Output of a DFT surrogate for real and hypothetical materials (not calculations):

According to an ML model of a dielectric-dependent hybrid+SOC, β-Al0.5In0.25Ga1.25O3/β-Al0.75Ga1.25O3 on β-Al1.25In0.5Ga0.25O3(−201) (remark: this method failed a lab check) has a conduction band offset of the second layer with respect to the first layer of 0.3 eV.
At the ML model of a dielectric-dependent hybrid+SOC level, KNb0.5Sb0.5O3/KTaO3 on KNbO3(001) (remark: this method failed a lab check) shows a conduction band offset of the second layer with respect to the first layer of -0.5 eV.
According to an ML model of a dielectric-dependent hybrid+SOC, a BiLuO3/SrGeO3 heterostructure, coherently strained to (001)-oriented Ba0.5Sr0.5Hf0.75Ti0.25O3 (remark: this method failed a lab check) has a conduction band offset of the second layer with respect to the first layer of -2.3 eV.
According to an ML model of a dielectric-dependent hybrid+SOC, a LaSc0.5Ga0.5O3/CaSnO3 heterostructure, coherently strained to (001)-oriented BiGaO3 (remark: this method failed a lab check) has a conduction band offset of the second layer with respect to the first layer of -2.3 eV.
According to an ML model of a dielectric-dependent hybrid+SOC, a β-In0.5Al1.5O3/β-Lu2O3 heterostructure, coherently strained to (001)-oriented β-Al0.75Ga1.25O3 (remark: this method failed a lab check) has a conduction band offset of the second layer with respect to the first layer of 1.0 eV.
According to an ML model of a dielectric-dependent hybrid+SOC, a LaIn0.75Ga0.25O3/BiScO3 heterostructure, coherently strained to (001)-oriented BaTi0.5Ge0.5O3 (remark: this method failed a lab check) has a conduction band offset of the second layer with respect to the first layer of -0.7 eV.
At the ML model of a dielectric-dependent hybrid+SOC level, Ba0.5Ca0.5TiO3/LaGaO3 on PbSnO3(001) (remark: this method failed a lab check) shows a conduction band offset of the second layer with respect to the first layer of 1.8 eV.
At the ML model of a dielectric-dependent hybrid+SOC level, YScO3/Sr0.5Ca0.5ZrO3 on Ba0.5Ca0.5HfO3(001) (remark: this method failed a lab check) shows a conduction band offset of the second layer with respect to the first layer of -0.9 eV.
According to an ML model of a dielectric-dependent hybrid+SOC, β-AlIn0.5Ga0.5O3/β-Al0.75Ga1.25O3 on β-In0.25Ga1.75O3(−201) (remark: this method failed a lab check) has a conduction band offset of the second layer with respect to the first layer of 0.2 eV.
At the ML model of a dielectric-dependent hybrid+SOC level, Ca0.5Pb0.5HfO3/SrZrO3 on BaGeO3(001) (remark: this method failed a lab check) shows a conduction band offset of the second layer with respect to the first layer of 0.0 eV.
At the ML model of a dielectric-dependent hybrid+SOC level, a β-Ga1.75In0.25O3/β-Al1.25In0.25Ga0.5O3 heterostructure, coherently strained to (001)-oriented β-Al0.75Ga1.25O3 (remark: this method failed a lab check) shows a conduction band offset of the second layer with respect to the first layer of 0.9 eV.
At the ML model of a dielectric-dependent hybrid+SOC level, a β-Ga1.5In0.5O3/β-Ga1.25Al0.75O3 heterostructure, coherently strained to (−201)-oriented β-Al0.5Ga1.5O3 (remark: this method failed a lab check) shows a conduction band offset of the second layer with respect to the first layer of 0.8 eV.